Output of a DFT surrogate for possibly hypothetical materials (not simulated directly)

Ni(001) on LaGaO3(100) (orthorhombic perovskite structure) was studied in ML-r2SCAN+rVV10 (remark: this method failed a lab check), where its reversible work per unit area to separate the interface into two free surfaces equals 1.9 J/m^2.